Properties predicted by machine learning for real and hypothetical materials (not first-principles results)

ML-r2SCAN+U run on O4TaTi (I41md) finished: hole effective mass along c = 9.3 mₑ
ML-r2SCAN+U+rVV10 run on Cl8H2MgMn (P-1) finished: hole effective mass along c = 3.0 mₑ
ML-r2SCAN+U run on Ca4Cl6FMn (I-4m2) finished: hole effective mass along c = 6.8 mₑ
ML-r2SCAN+rVV10 run on AsCdIn3Te4 (P212121) finished: hole effective mass along c = 1.11 mₑ
ML-r2SCAN meta-GGA run on Ag2Cr3HfO12 (R-3m) finished: hole effective mass along c = 10.1 mₑ
ML-r2SCAN meta-GGA run on Ag12Ca3O18Pu2Ta2 (P-1) finished: hole effective mass along c = 5.5 mₑ
ML-r2SCAN meta-GGA run on CeK2O4Rb2 (C2/m) finished: hole effective mass along c = 6.1 mₑ
ML-r2SCAN+U run on MgMn2O8TaV (C2/c) finished: hole effective mass along c = 4.3 mₑ
ML-r2SCAN+rVV10 run on BaOSrTe (Pca21) finished: hole effective mass along c = 1.37 mₑ
ML-r2SCAN+U run on RbCo3(SeS4)2(SK)6 (R-3m) finished: hole effective mass along c = 9.3 mₑ
ML-r2SCAN meta-GGA run on ordered Na2Se0.5S0.5 (P4/mmm) finished: hole effective mass along c = 4.4 mₑ
ML-r2SCAN+rVV10 run on Y2InAuSe4 (P-6m2) finished: hole effective mass along c = 0.31 mₑ
ML-r2SCAN meta-GGA run on MgSrZn2F8 (I-4) finished: hole effective mass along c = 10.2 mₑ
ML-r2SCAN meta-GGA run on BaMoO4 (I41/a) finished: hole effective mass along c = 8.8 mₑ
ML-r2SCAN+rVV10 run on ordered Hg0.2Cd0.8Se (P3m1) finished: hole effective mass along c = 6.0 mₑ
ML-r2SCAN meta-GGA run on O4SeSn (I41/a) finished: hole effective mass along c = 3.8 mₑ
ML-r2SCAN meta-GGA run on Ag2AlCsF6 (R-3) finished: hole effective mass along c = 33 mₑ
ML-r2SCAN+rVV10 run on Ba3PtZrSe2S4 (Cc) finished: hole effective mass along c = 2.08 mₑ
ML-r2SCAN meta-GGA run on HfO8SnZr2 (P2) finished: hole effective mass along c = 3.6 mₑ
ML-r2SCAN+rVV10 run on Cs2TeS2 (Cmc21) finished: hole effective mass along c = 1.36 mₑ
ML-r2SCAN meta-GGA run on CeO4Ta (I41/a) finished: hole effective mass along c = 37 mₑ
ML-r2SCAN+rVV10 run on SrY2S4 (Pnma) finished: hole effective mass along c = 1.44 mₑ
ML-r2SCAN+U run on Ag5Cu3HO16P4 (C2/c) finished: hole effective mass along c = 5.8 mₑ
ML-r2SCAN meta-GGA run on ThTe2O6 (P-3m1) finished: hole effective mass along c = 2.46 mₑ
ML-r2SCAN meta-GGA run on DyBiO2S (P3m1) finished: hole effective mass along c = 1.33 mₑ
ML-r2SCAN meta-GGA run on ordered Mg0.5Zn0.5S (I-42d) finished: hole effective mass along c = 1.15 mₑ
ML-r2SCAN meta-GGA run on As4La3O16Y (C222) finished: hole effective mass along c = 5.8 mₑ
ML-r2SCAN meta-GGA run on HPoSc (P-6m2) finished: hole effective mass along c = 1.00 mₑ
ML-r2SCAN meta-GGA run on NaO8P2Sb (R-3) finished: hole effective mass along c = 4.5 mₑ
ML-r2SCAN+rVV10 run on Cs5P5Te12 (P4mm) finished: hole effective mass along c = 2.17 mₑ
ML-r2SCAN meta-GGA run on O5Ta2 (Pmmn) finished: hole effective mass along c = 2.24 mₑ
ML-r2SCAN meta-GGA run on DyNaO12P4 (Pmmm) finished: hole effective mass along c = 6.9 mₑ